These calculated values have been blurred a little, so none is exact

* bulk hexagonal BN, nearest-neighbor pair of interstitial hydrogen and beryllium in place of one boron atom: approximate HSE06 neutral binding energy 4.73 eV
* HfZrO4 (Pc), lanthanum at a zirconium site beside fluorine at an oxygen site, an ordered alloy: approximate HSE06 binding energy (positive if they attract) (between neutral defects) 5.19 eV
* monoclinic ZrO2 (P21/c), complex of a Ge_Zr substitution and a La_Zr substitution: approximate HSE06 (remark: the host may rearrange around La_Zr(+1)) energy gain upon Ge_Zr(+1) + La_Zr(+1) → Ge_Zr–La_Zr(+2) 0.85 eV
* 2H-WS2 (P63/mmc), sulfur vacancy beside a molybdenum atom occupying a tungsten site: approximate HSE06 binding energy with the Fermi level at the conduction band's bottom 0.17 eV
* 4H-SiC (P63mc), empty Si lattice site and one O atom in place of a host C atom on neighbouring sites: approximate HSE06 (remark: v_Si can rearrange into a lower defect) binding energy (positive if they attract) (between neutral defects) 5.62 eV
* alpha-quartz SiO2, F at an O site beside C on the O site: approximate HSE06 (remark: C_O–F_O(-1) has rearranged away from the named sites) energy released by the reaction C_O(0) + F_O(-1) → C_O–F_O(-1) 4.54 eV
* Si-I, Ge_Si-F_i complex: approximate HSE06 charge-conserving binding energy for Ge_Si(0) + F_i(+1) → Ge_Si–F_i(+1) 0.13 eV
* bixbyite Y2O3, nearest-neighbour pair of one Ge atom in place of a host Y atom and substitutional N on the O site: approximate HSE06 binding energy (positive if they attract) (Fermi level at mid-gap) 1.46 eV
* Cu2O (Pn-3m), Cl atom occupying an O site next to an O vacancy: approximate HSE06 binding energy evaluated at the valence band's top 0.3 eV
* wurtzite GaN, one H atom in an interstitial position adjacent to a vacancy on the Ga sublattice: approximate HSE06 energy gain upon v_Ga(0) + H_i(+1) → v_Ga–H_i(+1) 2.55 eV
* fluorite CaF2, Na on Ca's site next to O on F's site: approximate HSE06 binding energy (positive if they attract) (Fermi level at the conduction band's bottom) -0.87 eV
* α-SnO, F atom occupying an O site next to Ga substituting for Sn: approximate HSE06 binding energy (positive if they attract) (between neutral defects) 0.77 eV
* bixbyite In2O3, Si at a site normally held by In directly beside an interstitial O atom: approximate HSE06 binding energy in the neutral charge state 0.91 eV
* wurtzite BeO, Li substituting for Be adjacent to a single H interstitial: approximate HSE06 binding energy of the neutral pair 6.45 eV
* 2H-AlN, one Li atom in place of a host Al atom as a nearest neighbour of the H interstitial: approximate HSE06 association energy for Li_Al(-2) + H_i(-1) → Li_Al–H_i(-3) -0.66 eV
* α-Al2O3 (R-3c), Mg on Al's site next to a vacancy of Al: approximate HSE06 (remark: Mg_Al–v_Al can rearrange into a lower defect; v_Al can rearrange into a lower defect) binding energy (positive if they attract) (Mg_Al(-1) + v_Al(-2) → Mg_Al–v_Al(-3)) 0.18 eV
* rock-salt MgO, Ti substituting for Mg immediately neighbouring Li occupying one Mg site: approximate HSE06 defect-pair binding energy for Li_Mg(-1) + Ti_Mg(+2) → Li_Mg–Ti_Mg(+1) 0.97 eV
* zinc-blende InP (F-43m), nearest-neighbor pair of beryllium at an indium site and beryllium replacing an indium atom: approximate HSE06 charge-conserving binding energy for Be_In(-1) + Be_In(-1) → Be_In–Be_In(-2) -0.5 eV
* β-Ga2O3, nearest-neighbour pair of substitutional Zr on the Ga site and the Ga monovacancy: approximate HSE06 (remark: Zr_Ga–v_Ga(+2) can rearrange into a lower defect; the host may rearrange around Zr_Ga–v_Ga(+2); Zr_Ga–v_Ga can rearrange into a lower defect; v_Ga(+2) can rearrange into a lower defect; the host may rearrange around v_Ga(+2); v_Ga can rearrange into a lower defect) equilibrium binding energy at the host's own trapped hole's level -0.51 eV
* monoclinic HfO2 (P21/c), Ba occupying one Hf site and In substituting for Hf side by side: approximate HSE06 (remark: the host may rearrange around Ba_Hf–In_Hf(0); the host may rearrange around Ba_Hf(+1); a lower state of Ba_Hf(+1) may be missing) binding energy of the pair in charge state 0 1.17 eV
* A-La2O3, O vacancy with a single Hf atom replacing La as its nearest neighbour: approximate HSE06 (remark: a level of Hf_La(0) may be missing) E_B (neutral) -0.31 eV
* β-Si3N4, nearest-neighbor pair of Ge at a Si site and B replacing a Si atom: approximate HSE06 binding energy (positive if they attract) (between neutral defects) 0.19 eV